Surrogate-model predictions

Formula, Symmetry, System, Method, Remark, Result
m-HfO2, -, F on O's site next to Na on Hf's site, ML-HSE06, -, reaction energy gain for F_O(+1) + Na_Hf(-1) → F_O–Na_Hf(0) 0.98 eV
wurtzite AlN, -, "complex of S in place of one N atom and an extra, interstitial C atom", ML-estimated HSE06, shallow levels aren't counted, transition level above valence band (+3/+2) 1.19 eV
anatase TiO2, I41/amd, F_O substitutional defect directly beside the W_Ti substitutional defect, surrogate HSE06, -, binding energy (positive if they attract) (between neutral defects) -0.05 eV
α-Al2O3, R-3c, Ge on Al's site next to Li on Al's site, ML-HSE06, shallow levels aren't counted, transition level above valence band (+1/0) 0.85 eV
baddeleyite (ZrO2), -, Hf_Zr-Mn_i pair, ML-estimated HSE06, -, binding energy at E_F = the conduction band's bottom 0.08 eV
sinoite (Si2N2O), -, Ti_Si-Be_i pair, surrogate HSE06, shallow levels aren't counted, energy of the +1/0 transition below the conduction band bottom 2.98 eV
beta-Ga2O3, C2/m, C-on-Ga substitution and Fe occupying one Ga site on neighbouring sites, estimated HSE06, shallow levels aren't counted, thermodynamic charge transition level (+3/+2) from the valence band 0.09 eV
beta-Si3N4, -, nearest-neighbor pair of a V_N vacancy and an As_Si substitution, surrogate HSE06, shallow levels aren't counted, thermodynamic charge transition level (0/-2) from the valence band 3.99 eV
alpha-SnO, -, magnesium substituting for tin beside substitutional indium on the tin sublattice, ML-predicted HSE06, -, complex binding energy with E_F at the valence band's top 0.08 eV
zinc-blende GaAs, -, interstitial F beside a vacant Ga site, ML-estimated HSE06, shallow levels aren't counted, "0/-1 level, VBM-referenced 0.54 eV"
ZnTe, F-43m, "sulfur migration by the vacancy mechanism, zinc-blende, on Te's site, paired with a vacancy of Te, charge +2", ML-estimated r2SCAN, -, migration barrier 1.43 eV
SiC, -, "vacancy-mediated Co_C (V_C partner) [+1], 4H", estimated HSE06, -, diffusion barrier 4.99 eV
GaP, F-43m, "diffusing Ca interstitials carrying total charge +2, zinc-blende", surrogate r2SCAN, -, migration barrier 1.44 eV
silicon, -, Ag substituting for Si and one Li atom in an interstitial position side by side, ML-HSE06, shallow levels aren't counted, thermodynamic charge transition level (0/-1) from the valence band 0.77 eV
rock-salt MgO, -, B on Mg's site next to interstitial N, ML-estimated HSE06, -, pair binding energy at total charge +3 1.62 eV
wurtzite ZnO, -, Sc_Zn substitution paired with a missing oxygen atom, estimated HSE06, -, neutral-state association energy -0.37 eV
CaF2, Fm-3m, "interstitial Pt carrying total charge 0, fluorite-type", ML-estimated r2SCAN, -, diffusion barrier 1.04 eV
ZrSiO4, I41/amd, O vacancy immediately neighbouring Li on the Si sublattice, ML-predicted HSE06, -, energy released by the reaction Li_Si(-3) + v_O(+2) → Li_Si–v_O(-1) 4.23 eV
α-quartz SiO2, -, Cu_i-Li_i pair, surrogate HSE06, -, fixed-charge binding energy (q = +2) -0.99 eV
GaSb, F-43m, "Ru migration by the interstitial mechanism, zinc-blende, charge +1", ML-r2SCAN, -, activation energy for migration 0.64 eV
InGaZnO4, P2/m, "Sc in place of one In atom paired with an Y atom occupying a Ga site, an ordered alloy", ML-HSE06, -, fixed-charge binding energy for Sc_In(0) + Y_Ga(0) → Sc_In–Y_Ga(0) 0.09 eV
cubic InP, F-43m, Re on In's site next to Sn on In's site, estimated HSE06, -, defect-pair binding energy for Re_In(+1) + Sn_In(+1) → Re_In–Sn_In(+2) -0.26 eV
bixbyite indium oxide, -, molybdenum-on-indium substitution adjacent to vanadium at an interstitial site, estimated HSE, -, binding energy of the complex for (Mo_{In}-vanadium_{i}) (q = +1) from Mo_{In} (q = +1) + vanadium_{i} (q = +1) + e⁻ (positive if bound) 0.49 eV
2H-MoS2, -, Y at a site normally held by Mo adjacent to Ti on the Mo sublattice, estimated HSE06, -, binding energy with the Fermi level at mid-gap -0.17 eV
HfZrO4, Pc, "Ba_Zr-Sr_Hf pair, an ordered alloy", ML-estimated HSE06, -, fixed-charge binding energy (q = +1) 0.95 eV
BeO, P63mc, "Zr migration by the vacancy mechanism, wurtzite, on Be's site, paired with a vacancy of Be, charge 0", estimated HSE06, -, diffusion barrier 2.38 eV
cubic BN, -, Si_B-Ti_B pair, estimated HSE06, -, binding energy (attraction positive) for Si_B(+1) + Ti_B(-1) → Si_B–Ti_B(0) 1.23 eV
rutile GeO2, -, single Mn interstitial in the first coordination shell of interstitial F, ML-HSE06, -, fixed-charge binding energy for F_i(-1) + Mn_i(+3) → F_i–Mn_i(+2) 1.72 eV
zinc-blende ZnSe, F-43m, Lu on Zn's site next to Sc on Zn's site, surrogate HSE06, shallow levels aren't counted, thermodynamic +1/0 level above the valence band 2.37 eV
wurtzite GaN, -, complex of Nb substituting for Ga and a H_i interstitial, estimated HSE06, shallow levels aren't counted, CBM-referenced depth of ε(+3/+1) 1.66 eV
bixbyite Sc2O3, -, +2 state of Co atom at an interstitial site, ML-estimated HSE06, -, rate-limiting migration barrier 1.38 eV
orthorhombic YF3, -, interstitial S with charge 0, estimated r2SCAN, -, long-range migration barrier 0.67 eV